# Learned estimates of DFT results for materials that may not exist (not calculations)

ML-r2SCAN run on N-terminated diamond(100)/Zr2Rh interface finished: interfacial energy = 1.3 J/m^2
ML-r2SCAN run on MgIn on GaAs(110) finished: interfacial energy = 0.3 J/m^2
ML-r2SCAN run on GaP(110)/Ni2Ge interface finished: interfacial energy = 1.0 J/m^2
ML-r2SCAN run on ZnTe(001)/PdIn interface finished: interfacial energy = 0.8 J/m^2
ML-r2SCAN run on H-terminated diamond(110)/Hf2Pd interface finished: interfacial energy = 0.7 J/m^2
ML-r2SCAN run on β-Ga2O3(100)/ZrCu5 interface finished: interfacial energy = -1.1 J/m^2
ML-r2SCAN run on ZnTe(001)/Pd3Sn interface finished: interfacial energy = 0.8 J/m^2
ML-r2SCAN run on Ge(111)/LaH2 interface finished: interfacial energy = -0.3 J/m^2
ML-r2SCAN run on GaN(10-10)/OsB2 interface finished: interfacial energy = 2.0 J/m^2
ML-r2SCAN run on AlP(001)/V2Ga5 interface finished: interfacial energy = 1.2 J/m^2
ML-r2SCAN run on 4H-SiC(000-1)/CaMg2 interface finished: interfacial energy = 1.2 J/m^2
ML-r2SCAN run on NiAl on 6H-SiC(0001) finished: interfacial energy = 2.1 J/m^2
ML-r2SCAN run on 4H-SiC(0001)/PdCoO2 interface finished: interfacial energy = -3.8 J/m^2
ML-r2SCAN run on V3Si on AlN(10-10) finished: interfacial energy = 2.4 J/m^2
ML-r2SCAN run on ZnSe(001)/La2Sb interface finished: interfacial energy = -2.0 J/m^2
ML-r2SCAN run on CdSe(10-10)/ZrAg interface finished: interfacial energy = -0.6 J/m^2
ML-r2SCAN run on AlGaN2(0001)/NiSb2 interface finished: interfacial energy = 1.6 J/m^2
ML-r2SCAN run on β-Ga2O3(100)/Ti3AlC2 interface finished: interfacial energy = -3.6 J/m^2
ML-r2SCAN run on AlAs(110)/GdB2 interface finished: interfacial energy = 0.4 J/m^2
ML-r2SCAN run on GaP(100)/YB12 interface finished: interfacial energy = 1.4 J/m^2
ML-r2SCAN run on PtSn on AlP(001) finished: interfacial energy = 0.9 J/m^2
ML-r2SCAN run on MgIr2 on ZnO(0001) finished: interfacial energy = -0.7 J/m^2
ML-r2SCAN run on GaN(000-1)/Ta5B6 interface finished: interfacial energy = 1.7 J/m^2
ML-r2SCAN run on ZnO(0001)/NiSb interface finished: interfacial energy = 1.2 J/m^2
ML-r2SCAN run on AlGaN2(10-10)/YAu interface finished: interfacial energy = -0.3 J/m^2
ML-r2SCAN run on Ge(110)/PtSn2 interface finished: interfacial energy = 0.7 J/m^2
ML-r2SCAN run on InGaAs2(110)/ScB2 interface finished: interfacial energy = 1.0 J/m^2
ML-r2SCAN run on In2AsP(110)/NiSi interface finished: interfacial energy = 1.2 J/m^2
ML-r2SCAN run on Cu on Ga2AsSb(001) finished: interfacial energy = 0.9 J/m^2
ML-r2SCAN run on 3C-SiC(110)/MoIr interface finished: interfacial energy = 2.2 J/m^2
ML-r2SCAN run on 3C-SiC(100)/Ga interface finished: interfacial energy = 1.6 J/m^2
ML-r2SCAN run on Hf2Si on InAlP2(001) finished: interfacial energy = 0.3 J/m^2